The reference value for the ML-estimated Debye temperature of Li0.88Ru3O0.8N3.2 is 380 kelvins.